Learned estimates of DFT results for possibly hypothetical materials.

* PbSn0.25Zr0.75O3/CaZrO3 heterostructure on Sr0.5Pb0.5Hf0.75Sn0.25O3(001): an ML model of a dielectric-dependent hybrid + spin-orbit coupling (remark: this method failed a lab check) hole barrier from the first layer into the second 1.06 eV
* β-Ga1.5Al0.5O3/β-Al1.25In0.5Ga0.25O3 heterostructure on β-Al1.25In0.25Ga0.5O3(−201): an ML model of a dielectric-dependent hybrid + spin-orbit coupling (remark: this method failed a lab check) hole barrier from the first layer into the second -0.18 eV
* Ca0.5Sr0.5SnO3/NaSbO3 heterostructure on K0.5Na0.5Ta0.25Nb0.75O3(001): an ML model of a dielectric-dependent hybrid + spin-orbit coupling (remark: this method failed a lab check) hole barrier from the first layer into the second 0.01 eV
* Pb0.5Sr0.5TiO3/CaZrO3 heterostructure on K0.5Ag0.5TaO3(001): an ML model of a dielectric-dependent hybrid + spin-orbit coupling (remark: this method failed a lab check) hole barrier from the first layer into the second 1.45 eV
* SrSn0.5Hf0.5O3/KNbO3 heterostructure on Ba0.5Ca0.5SnO3(001): an ML model of a dielectric-dependent hybrid + spin-orbit coupling (remark: this method failed a lab check) hole barrier from the first layer into the second -0.73 eV
* β-Sc2O3/β-Al1.5In0.25Ga0.25O3 on β-Al0.75In0.25GaO3(−201): an ML model of a dielectric-dependent hybrid + spin-orbit coupling (remark: this method failed a lab check) hole barrier from the first layer into the second 0.27 eV
* β-Ga0.75Al1.25O3/β-Al0.25In0.25Ga1.5O3 heterostructure on β-Ga2O3(001): an ML model of a dielectric-dependent hybrid + spin-orbit coupling (remark: this method failed a lab check) hole barrier from the first layer into the second -0.20 eV
* PbZr0.75Sn0.25O3/SrSnO3 on SrZr0.5Ti0.5O3(001): an ML model of a dielectric-dependent hybrid + spin-orbit coupling (remark: this method failed a lab check) hole barrier from the first layer into the second 1.40 eV
* β-AlGaO3/β-Al1.5Ga0.5O3 on β-Ga2O3(001): an ML model of a dielectric-dependent hybrid + spin-orbit coupling (remark: this method failed a lab check) hole barrier from the first layer into the second 0.17 eV
* SrZrO3/LaAl0.5Lu0.5O3 on BiAl0.5Y0.5O3(001): an ML model of a dielectric-dependent hybrid + spin-orbit coupling (remark: this method failed a lab check) hole barrier from the first layer into the second -0.66 eV
* β-AlGa0.75In0.25O3/β-Al1.5In0.25Ga0.25O3 heterostructure on β-Al1.25In0.5Ga0.25O3(001): an ML model of a dielectric-dependent hybrid + spin-orbit coupling (remark: this method failed a lab check) hole barrier from the first layer into the second 0.17 eV
* KSbO3/BaTiO3 heterostructure on SrTiO3(001): an ML model of a dielectric-dependent hybrid + spin-orbit coupling (remark: this method failed a lab check) hole barrier from the first layer into the second -0.80 eV